# ML estimates for known or invented materials (not calculations)

* Cs₃Bi₅O₉ [P31m, trigonal]: ML-r²SCAN r2SCAN band gap before spin-orbit correction 2.3 eV
* HgCdS2 [R3m]: ML-r²SCAN r2SCAN band gap before spin-orbit correction 0.5 eV
* Ra3B2AsN3 [Cm]: ML-r²SCAN r2SCAN band gap before spin-orbit correction 1.7 eV
* CaCd(AsO₄)F [C2/c, monoclinic]: ML-r²SCAN r2SCAN band gap before spin-orbit correction 3.7 eV
* Sr2MgSO6 [C2/m]: ML-r²SCAN r2SCAN band gap before spin-orbit correction 4.5 eV
* C₁₀H₈N₁₂O₂Zn₂ [C2/c, monoclinic]: ML-r²SCAN r2SCAN band gap before spin-orbit correction 3.4 eV
* Ac₄NbAl₂Ga₃O₁₆ [P4/mmm, tetragonal]: ML-r²SCAN r2SCAN band gap before spin-orbit correction 3.1 eV
* Na5Al(P2O7)2 [P-1]: ML-r²SCAN r2SCAN band gap before spin-orbit correction 5.7 eV
* Sr₂InNbO₆ [C2/m, monoclinic]: ML-r²SCAN r2SCAN band gap before spin-orbit correction 4.2 eV
* SrKLaSe₃ [P2₁/m, monoclinic]: ML-r²SCAN r2SCAN band gap before spin-orbit correction 2.3 eV
* CsAcO₂ [P6₃/mmc, hexagonal]: ML-r²SCAN r2SCAN band gap before spin-orbit correction 3.0 eV
* BaGa₄O₇ [C2/c, monoclinic]: ML-r²SCAN r2SCAN band gap before spin-orbit correction 3.2 eV